Surrogate-model predictions

beta-gallium(III) oxide [No. 12], Ge(Ga)–Cu(Ga) pair by ML-estimated HSE06 (remark: shallow levels aren't counted) → E_c − ε(+1/+2) 3.93 eV